At the ML-r2SCAN meta-GGA level, a neutral Se vacancy in K2Sr2ScSeF7 (Aem2) (Se-rich) shows a formation energy E_f of 4.5 eV. At the ML-r2SCAN meta-GGA level, a neutral titanium vacancy in Ca₂TiReO₆ (P2₁/c, No. 14) (Ti-rich) shows a formation energy E_f of 6.9 eV.